{"formula": "fcc aluminum", "case": "dilute V dopant", "xc": "ML-DFT-r2SCAN", "solution energy E_sol (elemental solute reference) [eV]": -0.74}
{"formula": "Hf₀.₇₅Si₀.₁₉Mg₀.₀₆O₁.₉₄ glass", "xc": "ML-r2SCAN with HSE06's shift", "remark": "a learned potential made the glass; this method failed a lab check", "estimated optical band gap E_g from the Tauc plot [eV]": 5.67}
{"formula": "NbNi₂Al₃", "sg": "#123", "xc": "ML-DFT-r2SCAN", "estimated electronic band gap [eV]": 0.00}
{"formula": "Ba₂NpTl₃Bi₃As₆S₆", "sg": "#2", "xc": "ML-DFT-HSE06", "estimated electronic band gap [eV]": 1.16}
{"formula": "Mn2AlCr3S8", "sg": "R-3m", "xc": "ML-DFT-r2SCAN", "estimated electronic band gap [eV]": 1.52}
{"formula": "F-43m BeS(100) with a R-3m CuInO₂(11-20) overlayer", "xc": "ML-r2SCAN+rVV10 with HSE06 band edges", "band offset VBM(CuInO₂) − VBM(BeS) [eV]": 0.26}
{"formula": "Ni(001) on Ti-ended Ti5Si3(10−11) (Mn5Si3 structure)", "xc": "ML-r2SCAN+rVV10", "remark": "this method failed a lab check", "interfacial work of separation [J/m^2]": 4.57}
{"formula": "Mo3Si on 6H-SiC(0001)", "xc": "ML-r2SCAN with HSE06 band edges", "remark": "this method failed a lab check", "φ_Bn [eV]": 0.94}
{"formula": "P2₁/m TiS₃(001) with an I4₁/amd Mg₂NF(001) overlayer", "xc": "ML-r2SCAN+rVV10 with HSE06 band edges", "band offset VBM(Mg₂NF) − VBM(TiS₃) [eV]": 0.12}
{"formula": "Er2Pt on diamond(110)", "xc": "ML-r2SCAN with HSE06 band edges", "remark": "this method failed a lab check; 4f levels left out", "φ_Bn [eV]": 4.22}
{"formula": "Fm-3m CaO(100) deposited on R-3m RbHoO₂(10-14)", "xc": "ML-r2SCAN+rVV10", "remark": "this method failed a lab check", "interfacial work of separation [J/m^2]": 0.63}
{"formula": "Li5Zn5Cu7Pt7", "sg": "P-1", "xc": "ML-DFT-r2SCAN", "shear modulus [GPa]": 47.7}
{"formula": "amorphous Si63La19Ti18 oxide", "xc": "ML-r2SCAN+rVV10", "remark": "a learned potential made the glass", "formation energy per atom [eV atom⁻¹]": -3.19}
{"formula": "CsLiThTe3", "sg": "Cmcm", "case": "(131) surface, from the bulk band edges", "xc": "ML-r2SCAN+rVV10", "valence band maximum below the vacuum level [eV]": 5.01}
{"formula": "Fe4BrO4F3", "sg": "P-1", "case": "(001) surface", "xc": "ML-r2SCAN+rVV10", "surface energy γ [J/m^2]": 0.21}
{"formula": "C11H10F2CuIN2S2", "sg": "P-1", "case": "(010) surface, from the bulk band edges", "xc": "ML-r2SCAN+rVV10", "valence band maximum below the vacuum level [eV]": 4.40}
{"formula": "TaTcCTe₂", "sg": "#156", "xc": "ML-DFT-HSE06", "estimated electronic band gap [eV]": 0.00}
{"formula": "silicon strontium aluminum oxynitride glass (Sr/(Si+Sr+Al) = 0.34, Al/(Si+Sr+Al) = 0.09, N/(N+O) = 0.38)", "xc": "ML-DFT-r2SCAN", "remark": "a learned potential made the glass", "formation energy per atom [eV atom⁻¹]": -2.36}
{"formula": "Lu₄SnO₈(021) slab", "sg": "#12", "xc": "ML-r2SCAN+U+rVV10", "valence band maximum below the vacuum level [eV]": 6.31}
{"formula": "P63/mmc Ti(10-10) on I41/amd ThCl4(100)", "xc": "ML-r2SCAN+rVV10", "remark": "this method failed a lab check", "interfacial work of separation [J/m^2]": 1.18}
{"formula": "amorphous La0.6Sc0.4O0.91N0.39 on Ge", "xc": "ML-r2SCAN with hybrid band edges", "remark": "a learned potential made the glass; this method failed a lab check", "electron barrier height [eV]": 1.80}
{"formula": "indium arsenate", "sg": "#14", "case": "Asᵢ", "xc": "ML-DFT-HSE06", "remark": "further charges may be stable", "(+/0) donor level above the valence band [eV]": 3.79}
{"formula": "Fm-3m Mg₂Sn(111) with a Fm-3m Na₂Se(111) overlayer", "xc": "ML-r2SCAN+rVV10 with HSE06 band edges", "band offset VBM(Na₂Se) − VBM(Mg₂Sn) [eV]": -2.89}
{"formula": "AlWO₄", "sg": "#12", "case": "F_O", "xc": "ML-DD-RSH-CAM", "remark": "further charges may be stable", "(+/0) donor level above the valence band [eV]": 2.04}
{"formula": "amorphous Hf79Ta14Ba7 oxide", "xc": "ML-r2SCAN+rVV10", "remark": "a learned potential made the glass", "modulus of elasticity in tension [GPa]": 130}
{"formula": "interface of LaSc₀.₂₅Ga₀.₇₅O₃ with Sr₀.₅Ba₀.₅ZrO₃, pseudomorphic on PbSnO₃(001)", "xc": "an ML model of a dielectric-dependent hybrid+SOC", "remark": "this method failed a lab check", "band offset CBM(Ba₀.₅Sr₀.₅ZrO₃) − CBM(LaGa₀.₇₅Sc₀.₂₅O₃) [eV]": -1.11}
{"formula": "amorphous Ge22Te54Sb24", "xc": "ML-r2SCAN+rVV10", "remark": "a learned potential made the glass", "dens. [g/cm^3]": 5.69}
{"formula": "BiBeRb₂O₈", "sg": "#1", "xc": "ML-DFT-r2SCAN", "static dielectric constant": 6.7}
{"formula": "Ba4HfTi3O12", "sg": "I4mm", "case": "Ba on Ti's site, in the growth that favours it most", "xc": "ML-r2SCAN with HSE06 band edges", "remark": "further charges may be stable", "E_form (E_F at midgap) [eV]": 4.18}
{"formula": "CaIrB", "sg": "Ima2", "case": "(112) surface", "xc": "ML-DFT-r2SCAN", "work function Φ [eV]": 3.26}
{"formula": "W(110) on a LiGaO₂(010) (β-NaFeO2 type) substrate", "xc": "ML-r2SCAN+rVV10 with HSE06 band edges", "φ_Bn [eV]": 1.05}
{"formula": "amorphous Ta65Ti21Ni14 oxide", "xc": "ML-r2SCAN with HSE06's shift", "remark": "a learned potential made the glass; this method failed a lab check", "estimated optical band gap E_g from the Tauc plot [eV]": 4.36}